Predictions of a model fitted to DFT (not first-principles results)

Ba2CuO2Cl (space group R-3m), Cu on Ba's site, in the growth that favours it most by ML-r2SCAN with HSE06 band edges (remark: further charges may be stable) → formation energy with Fermi level at valence band top (charge +1) 0.93 eV
Cu<sub>2</sub>RhNb<sub>5</sub> (space group Pbam, orthorhombic) by ML-r2SCAN → cohesive energy with spin-orbit coupling 5.71 eV/atom
Ca<sub>2</sub>LaNpO<sub>6</sub> (space group P-1, triclinic) by ML-r2SCAN+U → hole density of states mass 8.7 m_e
SrNiSb<sub>4</sub>Si<sub>2</sub> (space group P4/mmm, tetragonal) by ML-r2SCAN → lowest plasmon 15.1 eV